amorphous Fe-Mo-Ba (35 at.% Mo and 6 at.% Ba, balance Fe) by ML-r²SCAN (remark: a learned potential made the glass) -> density 8.11 g/cm³
ordered Ba₁.₅Ca₀.₅Sb (space group Immm) by ML-r2SCAN+rVV10 -> predicted band gap 0.00 eV
FeI2F6 (space group P-1) by ML-HSE06 -> predicted band gap 1.41 eV
GaSnBr (space group Cmcm), (010) surface by ML-r2SCAN+rVV10 -> ionization potential 4.89 eV
PdPtY₂ (space group P2₁/m) by ML-r²SCAN -> formation energy -1.15 eV per atom
C12H12BIO8Al (space group P-1) by ML-HSE06 -> predicted band gap 3.90 eV
Ba₂CaIr (space group Immm), (031)-oriented surface by ML-RPBE -> adsorption energy of CH3 by RPBE 0.56 eV
lutetium niobate (space group P2/c) by ML-HSE06, on the structure from r2SCAN -> electronic permittivity 4.43
BaMn₂O₆W (space group P4₂/mmc) by ML-r2SCAN+U -> hole mass 3.15 m_e
AgBaBi₂S₇Tl₅ (space group Cm) by ML-r2SCAN+rVV10 -> shear modulus 13.5 GPa
BeCdSe₂ (space group Cm) by ML-r2SCAN+rVV10 -> hole mass 0.62 m_e
In₂Mg₂Se₅ (space group R3m) by ML-r2SCAN and r2SCAN+rVV10 -> static dielectric constant 11.1